Approximate values from a learned model for real and hypothetical materials:

crystal & symmetry & theory & stiffness coefficient c13 [GPa] \\
\hline
triclinic ZnVO₃ & P1̄, triclinic & ML-r²SCAN+U & 81 \\
tetragonal rubidium ozonide & I4/mcm, tetragonal & ML-r2SCAN & 13 \\